Estimates for ideal, clean interfaces

cubic TaC (100)/xenotime TbPO4 (110) was studied in ML-r2SCAN+rVV10 (remark: this method failed a lab check: work of separation), where its work of separation equals 0.9 J/m².
413 MAX phase AlTi4N3 (0001)/antiperovskite Sr3BiN (110) was studied in ML-r2SCAN+rVV10 (remark: this method failed a lab check: work of separation), where its work of separation equals 1.3 J/m².
Pnma LaScO3(100) on Pnma LaInO3(100) was studied in ML-r2SCAN+rVV10, where its work of separation equals 2.8 J/m².
rhombohedral Ni3Se2 (11-20)/tetragonal Cu2CdSiTe4 (103) was studied in ML-r2SCAN+rVV10 (remark: this method failed a lab check: work of separation), where its work of separation equals 1.6 J/m².
Within ML-r2SCAN+rVV10, the Ti-ended tetragonal perovskite-structured PbTiO3 (100)–Ba (110) interface (remark: this method failed a lab check: a work of adhesion's change between two substrates) is found to have a work of separation of 2 J/m².
I4/mcm CuAl2(110) on R-3m Bi4Se3(0001) was studied in ML-r2SCAN+rVV10, where its work of separation equals 0.7 J/m².
tetragonal AlGaAs2 (100) [zincblende (110)]/cubic CdTe (110) was studied in ML-r2SCAN+rVV10, where its work of separation equals 0.5 J/m².
cubic RuAl (110)/orthorhombic Ba2PdF6 (100) was studied in ML-r2SCAN+rVV10 (remark: this method failed a lab check: work of separation), where its work of separation equals 1 J/m².
orthorhombic NiSi (011)/monoclinic Zn2V2O7 (111) was studied in ML-r2SCAN+rVV10 (remark: this method failed a lab check: work of separation), where its work of separation equals 1.6 J/m².
Within ML-r2SCAN+rVV10, rhombohedral Pt2Te3 (0001)/B2 ErMg (111) is found to have a work of separation of 2.3 J/m².
Within ML-r2SCAN+rVV10, A15 Nb3Au (110)/tetragonal SrGa4 (101) is found to have a work of separation of 3.3 J/m².
hexagonal ZrNi3 (10-10)/trigonal Ni2In3 (01-11) was studied in ML-r2SCAN+rVV10, where its work of separation equals 2.8 J/m².
NiAs-type RhTe (10-10)/monoclinic Ga2O3 (100) was studied in ML-r2SCAN+rVV10 (remark: this method failed a lab check: work of separation), where its work of separation equals 0.3 J/m².
tetragonal TiGa3 (001)/cubic HfN (100) was studied in ML-r2SCAN+rVV10, where its work of separation equals 2.2 J/m².
Within ML-r2SCAN+rVV10, sulvanite-type Cu3VSe4 (110)/cubic Si (100) is found to have a work of separation of 1.1 J/m².
Within ML-r2SCAN+rVV10, the Ti-ended 211 MAX-structured Ti2GaC (0001)–Pd (111) interface (remark: this method has passed no lab check, and failed one on pairs that react) is found to have a work of separation of 5.5 J/m².
Within ML-r2SCAN+rVV10, orthorhombic Nb2B3 (010)/fcc Rh (111) is found to have a work of separation of 5.2 J/m².
B2 TiRe (100)/rhombohedral B (01-12) was studied in ML-r2SCAN+rVV10 (remark: this method failed a lab check: work of separation), where its work of separation equals 5.4 J/m².
Within ML-r2SCAN+rVV10, C15 NdPt2 (110)/Cu3Au-type PaIr3 (110) is found to have a work of separation of 4.4 J/m².
Within ML-r2SCAN+rVV10, orthorhombic Ca2SnO4 (101)/tetragonal AlGaAs2 (100) [zincblende (110)] is found to have a work of separation of 1.4 J/m².
cubic GaSb (100)/SiC (100) (F-43m) was studied in ML-r2SCAN+rVV10, where its work of separation equals 3.3 J/m².
Within ML-r2SCAN+rVV10, hexagonal SrAg5 (11-21)/orthorhombic Pd3B (010) is found to have a work of separation of 2.5 J/m².
monoclinic TaSe3 (001)/monoclinic Cu2SiS3 (010) was studied in ML-r2SCAN+rVV10 (remark: this method failed a lab check: work of separation), where its work of separation equals 0.5 J/m².
α2-Ti3Al (10-10)/tetragonal BaZrN2 (001) was studied in ML-r2SCAN+rVV10 (remark: this method failed a lab check: work of separation), where its work of separation equals 1.1 J/m².
Within ML-r2SCAN+rVV10, cubic Cs2PbCl6 (111)/rhombohedral KPrS2 (0001) is found to have a work of separation of 0.6 J/m².
Within ML-r2SCAN+rVV10, hexagonal LaZn5 (10-10)/hexagonal SrAg5 (11-21) is found to have a work of separation of 2 J/m².
Within ML-r2SCAN+rVV10, cubic NdB6 (111)/orthorhombic Ca2Ge (100) (remark: this method failed a lab check: work of separation) is found to have a work of separation of 1 J/m².
A15 Nb3Te (111)/hexagonal Ta4AlC3 (0001) was studied in ML-r2SCAN+rVV10, where its work of separation equals 3.8 J/m².
Pnma PdGe(011) on R-3m NaInSe2(01-12) was studied in ML-r2SCAN+rVV10 (remark: this method failed a lab check: work of separation), where its work of separation equals 0.6 J/m².
P63mc InN(10-10) on C2/c Y2SiO5(11-1) was studied in ML-r2SCAN+rVV10, where its work of separation equals 1.1 J/m².
Within ML-r2SCAN+rVV10, body-centered tetragonal In (001)/orthorhombic TiGe2 (010) is found to have a work of separation of 1.5 J/m².
Within ML-r2SCAN+rVV10, fcc Ni (111)/orthorhombic RuGa2 (001) (remark: this method failed a lab check: work of separation) is found to have a work of separation of 4 J/m².